Machine-learning estimates, not calculations

- gallium mononitride (P63mc), Pd hopping between interstitial positions, wurtzite, charge state +1: ML-estimated r2SCAN migration barrier 0.66 eV
- cadmium(II) telluride (F-43m), Pt hopping between interstitial positions, zinc-blende, charge state +2: ML-r2SCAN migration barrier 0.83 eV
- Y2O3 (Ia-3), B migration by the interstitial mechanism, bixbyite, charge -1: estimated r2SCAN migration barrier 1.69 eV
- zinc monoselenide (F-43m), Mo hopping between interstitial positions, zinc-blende, charge state +1: ML-predicted HSE06 migration barrier 0.73 eV
- gallium monophosphide (F-43m), Se hopping between interstitial positions, zinc-blende, charge state 0: ML-r2SCAN migration barrier 0.91 eV
- aluminium nitride (P63mc), Re–vacancy pair moving on the Al sublattice, wurtzite, charge state -2: ML-estimated r2SCAN migration barrier 2.99 eV
- zinc monoxide (P63mc), Y–vacancy pair moving on the Zn sublattice, wurtzite, charge state -1: surrogate r2SCAN migration barrier 1.28 eV
- zinc telluride (F-43m), Pt hopping between interstitial positions, zinc-blende, charge state +1: ML-predicted r2SCAN migration barrier 0.46 eV
- YF3 (Pnma), N migration by the interstitial mechanism, orthorhombic, charge +3: ML-estimated HSE06 migration barrier 0.96 eV
- disilicon dinitride oxide (Cmc21), C–vacancy pair moving on the N sublattice, orthorhombic, charge state +2: ML-estimated r2SCAN migration barrier 3.98 eV
- gallium sesquioxide (C2/m), Ag hopping between interstitial positions, β-phase, charge state +2: ML-predicted r2SCAN migration barrier 0.29 eV
- zirconium(IV) silicate (I41/amd), Sb hopping between interstitial positions, zircon-type, charge state +3: ML-r2SCAN migration barrier 1.41 eV
- aluminium arsenide (F-43m), Mo hopping between interstitial positions, zinc-blende, charge state 0: ML-r2SCAN migration barrier 1.49 eV
- indium monophosphide (F-43m), Ni hopping between interstitial positions, zinc-blende, charge state +1: estimated r2SCAN migration barrier 0.52 eV
- BAs (F-43m), vanadium migration by the interstitial mechanism, zinc-blende, charge +1: ML-predicted HSE06 migration barrier 2.4 eV
- lithium metatantalate (R3c), In hopping between interstitial positions, rhombohedral, charge state +1: estimated HSE06 migration barrier 1.21 eV
- carborundum (F-43m), Fe hopping between interstitial positions, 3C, charge state +1: ML-HSE06 migration barrier 2.55 eV
- silicon(IV) oxide (P3221), B hopping between interstitial positions, α-quartz, charge state 0: ML-estimated HSE06 migration barrier 2.15 eV
- elemental rhodium (Fm-3m), Pt–vacancy pair moving on the Rh sublattice, fcc: ML-predicted r2SCAN migration barrier 1.92 eV
- CaF2 (Fm-3m), Pd migration by the interstitial mechanism, fluorite-type, charge 0: estimated r2SCAN migration barrier 0.78 eV
- In2O3 (Ia-3), Hf migration by the interstitial mechanism, bixbyite, charge +2: ML-estimated r2SCAN migration barrier 1.89 eV
- trisilicon tetranitride (P63/m), vanadium hopping between interstitial positions, β-phase, charge state 0: ML-predicted r2SCAN migration barrier 0.73 eV
- aluminum(III) oxide (R-3c), Fe hopping between interstitial positions, corundum, charge state +4: surrogate r2SCAN migration barrier 4.22 eV
- zinc monosulfide (F-43m), Nb–vacancy pair moving on the Zn sublattice, zinc-blende, charge state -1: ML-r2SCAN migration barrier 1.61 eV
- beryllium monoxide (P63mc), Zr hopping between interstitial positions, wurtzite, charge state +4: estimated r2SCAN migration barrier 2.58 eV
- zirconium(IV) oxide (P21/c), Na hopping between interstitial positions, monoclinic, charge state +1: ML-estimated r2SCAN migration barrier 2.32 eV
- YOF (R-3m), Zr migration by the vacancy mechanism, rhombohedral, on Y's site, paired with a vacancy of Y, charge -2: estimated HSE06 migration barrier 3.24 eV
- germanium(IV) oxide (P3121), Se hopping between interstitial positions, α-quartz, charge state +2: estimated r2SCAN migration barrier 1.06 eV
- germanium (Fd-3m), Co–vacancy pair moving on the Ge sublattice, diamond-cubic, charge state -2: ML-HSE06 migration barrier 1.09 eV